Estimates, from a fitted model

Table. ML-estimated band gap [electron volts].
Ga2GeSe | 1.17
ScFe₀.₅Cu₀.₅Ca₀.₀₅O₂ | 2.23
calcium gadolinium rhodium oxide (CaGdRhO₄) | 2.24
monoclinic barium cadmium cobalt bromide (Ba₁.₈Cd₀.₂CoBr₆) (space group P2₁/c, No. 14) | 3.06
Ca3AlAs3 | 1.43
potassium cesium bromide (K₀.₉₇Cs₀.₀₃Br) | 7.18
S₀.₃₃Se₀.₆₇ | 2.08
orthorhombic tantalum platinum selenide (Ta₂Pt₃Se₈) (space group Pbam, No. 55) | 0.72
Cd3 S8 Sb2 Sn1 | 1.78
magnesium strontium gallium oxide (Mg₀.₈₂₈Sr₀.₀₉₂Ga₂O₄) | 5.16
K₂S₀.₄GeSe₂.₆ | 2.27
barium mercury telluride (Ba₂HgTe₃) | 1.47
trigonal Ag1 O6 P2 Y1 (space group P-31c, No. 163) | 4.72
Cd0.94Be0.06Te | 1.65
K3Ta2SbS11 | 2.13
ytterbium magnesium cadmium sulfide (Yb₂Mg₀.₄Cd₀.₆S₄) | 2.39
Mg0.95Be0.05Ga2Se4 | 2.95
thallium mercury cadmium sulfide (Tl₂Hg₂.₈₅Cd₀.₁₅S₄) | 2.00
strontium holmium oxide (Sr₃Ho₄O₉) | 5.47
Zn0.66Hg0.34Se | 1.19
Tb₃B₀.₅Si₁.₅S₈I | 2.75
Au0.375Cu0.125GePb1.75S4 | 1.59
As3 Bi1 O12 Sr3 | 3.55
Hf2 La2 O5 Se2 | 2.54